Machine-learning estimates

When the (100) face of tetragonal Fe13GaSn2 in P4/mmm, #123 is calculated with ML-DFT (r2SCAN), the E_vac − E_F is 4.5 eV. When the (101) surface of Sr3LaSi16Pt16 in I422 is calculated with ML-DFT (r2SCAN), the E_vac − E_F is 4.2 eV.